Neural-network predictions for real and hypothetical materials (not calculations)

## Ba3H2O9F [Cc, #9]
ML-r²SCAN results
elastic constant (C11): 79 GPa